# Estimates from a network trained on simulations for real and hypothetical materials (not first-principles results)

At the ML-r²SCAN level, amorphous hafnium lanthanum niobium aluminum oxide (Hf₀.₆La₀.₁₅Nb₀.₁₄Al₀.₁₁O₁.₉₄) (remark: a learned potential made the glass) shows a static k value of 19.7.

At the ML-r²SCAN level, the (0001) face of TaZr₂Co₉ in R3̄m shows a work function φ of 3.77 eV.

At the ML-r²SCAN level, Rh₂TiP in I4/mmm shows an estimated bandgap of 0.00 eV.

According to ML-r²SCAN+rVV10, amorphous Te-Si-Ge (30 at.% Si and 8 at.% Ge, balance Te) (remark: a learned potential made the glass) has a mass density ρ_m of 4.43 g/cm^3.

According to ML-r²SCAN with HSE06 band edges, the 4H-SiC(0001̄)/Zr₆FeAl₂ interface (remark: this method failed a lab check) has an n-type barrier height of 1.31 eV.

At the ML-r²SCAN level, BaTi in contact with alumina (remark: a learned potential made the glass; this method failed a lab check) shows an effective metal work function of 3.24 eV.

At the ML-HSE06 level, the (01-12) surface of SrIn2N2 in R-3m (from the bulk band edges) shows an E_vac − E_VBM of 3.27 eV.

At the ML-r²SCAN level, Mo-Nb glass (9 at.% Nb, balance Mo) (remark: a learned potential made the glass) shows a mass density ρ_m of 9.76 g/cm^3.

According to ML-r²SCAN+rVV10 with HSE06 band edges, titanium(101̄0)/Ba₄Ta₂O₉(0001) (remark: this method failed a lab check) has an n-type barrier height of 0.97 eV.

According to ML-r²SCAN with HSE06 band edges, germanium on the arsenic site in GeAs₂S₆ in R3 (remark: further charges may be stable) has a (+/0) level relative to the valence band maximum of 0.54 eV.

According to ML-r²SCAN+rVV10, monolayer GaS on Bi(01-12) has a W_ad (unrelaxed) of 0.27 J m-2.

According to ML-r²SCAN+U, the (0001) face of KCr₂Mo₂F₁₅ in P6₃22 has an E_vac − E_VBM of 5.75 eV.